| Compound | Symmetry | Functional | K0 [GPa] |
|---|---|---|---|
| Re3GeAs6 | I4/mmm | ML-r²SCAN+rVV10 | 177 |
| Ba3Si2Ag5Pd6Pt10 | No. 12 | ML-PBEsol | 138 |
| ScBrF2 | P21/m | ML-r2SCAN | 30 |
| HfNb4O12 | P-1 | ML-r²SCAN+U | 113 |
| Li2Ca6Ag2Ir9 | No. 71 | ML-r2SCAN | 113 |
| beta′-lithium nickel phosphate | - | ML-r²SCAN+U | 132 |
| Gd2PtNi2 | I422 | ML-r2SCAN | 108 |
| sillenite Bi12BO20 | - | ML-r2SCAN | 60 |